The (101) surface of CTiO4 [P-1] (from the bulk band edges) was studied in ML-HSE06, where its ionization energy equals 9.13 eV.
The (0001) facet of K3 O12 Sc3 Sr4 Zn2 [R-3m] (from the bulk band edges) was studied in ML-HSE06, where its ionization energy equals 2.82 eV.
The (210) facet of O4 Sr2 Ti1 [Pnma] (from the bulk band edges) was studied in ML-HSE06, where its ionization energy equals 6.88 eV.
The (001) facet of Cu3 Ni1 O6 [P1] (from the bulk band edges) was studied in ML-r2SCAN+U, where its ionization energy equals 6.49 eV.